Th2SiGeS8 (Pmm2) by ML-r²SCAN -> formation energy per atom -1.40 eV/atom
Mg₃YZr (R3) by ML-r²SCAN -> formation energy per atom 0.01 eV/atom